Machine-learning estimates, not calculations

ML-predicted r2SCAN+rVV10 run on Im-3m Li(100) on R-3c AlF3(01-12) (remark: this method failed a lab check: work of separation) finished: work of separation = 1.17 J/m²
ML-predicted r2SCAN+rVV10 run on Hf3AlN (001) (Cmcm)/Pd3B (010) (Pnma) interface finished: work of separation = 3.92 J/m²
ML-predicted r2SCAN+rVV10 run on Pm-3m RuAl(111) on P-3m1 Sc2C(0001) finished: work of separation = 3.86 J/m²
ML-predicted r2SCAN+rVV10 run on Nb4AlC3 (0001) (P63/mmc)/CuAlTe2 (103) (I-42d) interface (remark: this method failed a lab check: work of separation) finished: work of separation = 2.49 J/m²
ML-predicted r2SCAN+rVV10 run on MnGa (001) (P4/mmm)/ZnF2 (110) (P42/mnm) interface (remark: this method failed a lab check: work of separation) finished: work of separation = 1.53 J/m²
ML-predicted r2SCAN+rVV10 run on Cu2SnTe3 (121) (Imm2)/Rb2PtS2 (001) (Immm) interface (remark: this method failed a lab check: work of separation) finished: work of separation = 0.53 J/m²
ML-predicted r2SCAN+rVV10 run on LiZnN (110) (F-43m)/RbLaS2 (10-14) (R-3m) interface finished: work of separation = 0.61 J/m²
ML-predicted r2SCAN+rVV10 run on Rb2SnCl6 (100) (Fm-3m)/LuN (100) (Fm-3m) interface finished: work of separation = 0.24 J/m²
ML-predicted r2SCAN+rVV10 run on CaGeN2 (001) (I-42d)/SiO2 (001) (I-42d) interface finished: work of separation = 2.48 J/m²
ML-predicted r2SCAN+rVV10 run on LuIr2 (110) (Fd-3m)/PtSi (101) (Pnma) interface finished: work of separation = 3.86 J/m²
ML-predicted r2SCAN+rVV10 run on TiN (100) (Fm-3m)/InP (110) (F-43m) interface (remark: this method failed a lab check: work of separation) finished: work of separation = 0.85 J/m²
ML-predicted r2SCAN+rVV10 run on CoPt (100) (P4/mmm)/CoB (210) (Pnma) interface finished: work of separation = 4.19 J/m²
ML-predicted r2SCAN+rVV10 run on Im-3m W(100) on Pnnm CaBr2(110) (remark: this method failed a lab check: work of separation) finished: work of separation = 0.75 J/m²
ML-predicted r2SCAN+rVV10 run on Cu (111) (Fm-3m)/Ru2B3 (10-10) (P63/mmc) interface finished: work of separation = 3.64 J/m²
ML-predicted r2SCAN+rVV10 run on P-421c Pd4S(001) on Fd-3m C(100) (remark: this method failed a lab check: work of separation) finished: work of separation = 3.36 J/m²
ML-predicted r2SCAN+rVV10 run on RuAl (110) deposited on ZrO2 (001) (baddeleyite structure) (remark: this method failed a lab check: a work of adhesion's change between two substrates) finished: work of separation = 1.81 J/m²
ML-predicted r2SCAN+rVV10 run on ZrN (100) (Fm-3m)/TiSb2 (101) (I4/mcm) interface finished: work of separation = 1.74 J/m²
ML-predicted r2SCAN+rVV10 run on MgGeP2 (110) (I-42d)/Cu2SiSe3 (010) (Cc) interface finished: work of separation = 1.62 J/m²
ML-predicted r2SCAN+rVV10 run on YbIn (100) (Pm-3m)/Al (111) (Fm-3m) interface finished: work of separation = 1.92 J/m²
ML-predicted r2SCAN+rVV10 run on CuAlTe2 (110) (I-42d)/Rh2S3 (001) (Pbcn) interface finished: work of separation = 1.2 J/m²
ML-predicted r2SCAN+rVV10 run on Tl(0001) on Al-ended LiAlO2(101) (γ-LiAlO2 structure) (remark: this method failed a lab check: a work of adhesion's change between two substrates) finished: work of separation = 0.67 J/m²
ML-predicted r2SCAN+rVV10 run on Ni3N (10-11) (P6322)/PbTiO3 (100) (P4mm) interface (remark: this method failed a lab check: work of separation) finished: work of separation = 2.04 J/m²
ML-predicted r2SCAN+rVV10 run on MnPt (101) (P4/mmm)/ZrTe (10-10) (P-6m2) interface finished: work of separation = 1.32 J/m²
ML-predicted r2SCAN+rVV10 run on Ti4O5 (101) (I4/m)/LiPb (11-20) (R-3m) interface finished: work of separation = 1.72 J/m²
ML-predicted r2SCAN+rVV10 run on AlB2 (0001) (P6/mmm)/KAlF4 (102) (P4/mbm) interface (remark: this method failed a lab check: work of separation) finished: work of separation = 0.29 J/m²
ML-predicted r2SCAN+rVV10 run on P63/mmc NiSb(10-10) on Fm-3m Ar(110) (remark: this method failed a lab check: work of separation) finished: work of separation = 0.12 J/m²
ML-predicted r2SCAN+rVV10 run on Rh (100) (Fm-3m)/ZnGa2Se4 (100) (I-4) interface (remark: this method failed a lab check: work of separation) finished: work of separation = 2.34 J/m²
ML-predicted r2SCAN+rVV10 run on P63/mmc InSe(0001) on P-3m1 MgI2(0001) finished: work of separation = 0.22 J/m²
ML-predicted r2SCAN+rVV10 run on ScB2 (11-20) (P6/mmm)/ZnF2 (101) (P42/mnm) interface (remark: this method failed a lab check: work of separation) finished: work of separation = 2.23 J/m²
ML-predicted r2SCAN+rVV10 run on Cmcm SrSn(010) on Pm-3m LaZn(100) finished: work of separation = 1.1 J/m²
ML-predicted r2SCAN+rVV10 run on ScTe (10-11) (P63/mmc)/WN (10-10) (P-6m2) interface finished: work of separation = 1.93 J/m²
ML-predicted r2SCAN+rVV10 run on YIr2 (110) (Fd-3m)/BiI3 (01-12) (R-3) interface (remark: this method failed a lab check: work of separation) finished: work of separation = 1.94 J/m²